## NiV$_2$Co$_8$ intermetallic [C2/m]
ML-r2SCAN results
largest spin moment within a sphere: 1.86 μB

## AuTiMn intermetallic [Imm2]
ML-r2SCAN results
interband ε2 (5 eV): 7.96

## Sn(BiBr$_4$)$_2$ [P2$_1$]
ML-r²SCAN with spin–orbit coupling results
valence spin splitting: 37.57 meV

## bismuth yttrium selenide BiYSe$_3$ [P2$_1$/m]
ML-r²SCAN+rVV10 results
formation energy with spin-orbit coupling: -1.22 eV/atom